Estimates, from a fitted model

Columns: ML-estimated highest Γ-point phonon frequency [cm⁻¹]; ML-estimated enthalpy of formation [eV/atom]; ML-estimated Debye temperature [K]; ML-estimated thermal conductivity [W m⁻¹ K⁻¹]
Mg2As1.03P0.97O7 (space group C2/m): 1201, -2.53, 592, 4.3
Nd5Ti3CoO15: 753, -3.40, 471, 2.0
Cs3Rb2Sb2PtI13: 186, -0.96, 105, 0.25
Rb2La2Hf3O10: 753, -3.53, 411, 2.6
SrZr(TiO3)3: 849, -3.45, 536, 1.6
N0.13O0.87: 2042, 0.06, 218, 2.2
NiBiBr3: 229, -0.62, 132, 0.71
CdSiF6: 740, -3.12, 310, 3.1
K2TiO3 (space group P2_1/m): 812, -2.68, 352, 2.3
Cs2YAgF6: 481, -3.19, 223, 0.76
In2Sn2O7: 771, -1.91, 474, 4.4
H4IrS4: 2305, -0.25, 245, 3.3
Y3IrO7: 740, -2.98, 446, 3.7
BeHg2Se3: 517, -0.42, 186, 0.73
Mg0.29Ni0.71O: 537, -1.79, 664, 17
Na3SiC3N3O5: 1954, -1.44, 392, 1.7
Ca2CdWO6: 809, -2.63, 415, 2.4
Nd3SiN4F: 889, -2.03, 407, 2.5
LiReSe4: 349, -0.52, 183, 2.1
NaLa(MoO4)2: 906, -2.53, 335, 2.4
Ge0.954Au0.046 (space group Fd-3m): 268, 0.04, 297, 14
AlSi2Ag4F15: 846, -2.65, 260, 0.77
RbK2B6ClO10: 1493, -2.63, 455, 2.1
Cs2LiTaTe4: 341, -0.93, 101, 0.64